# Surrogate-model predictions for known or invented materials (not simulated directly)

ML-r²SCAN run on orthorhombic Au5Mg15NiPd6Sn6 in Immm finished: reflectance (dip in reflectance) = 51 %